ZnSnAs2(110) (I-42d)/SrSnO3(100) (Pm-3m) heterojunction
functional: ML-r2SCAN+rVV10 with HSE06 band edges
valence-band offset (ZnSnAs2 minus SrSnO3): 2.38 eV

single-layer GeSe supported on Ag(100)
functional: ML-r2SCAN+rVV10 with HSE06 band edges
remark: this method failed a lab check
ΦBn: 0.73 eV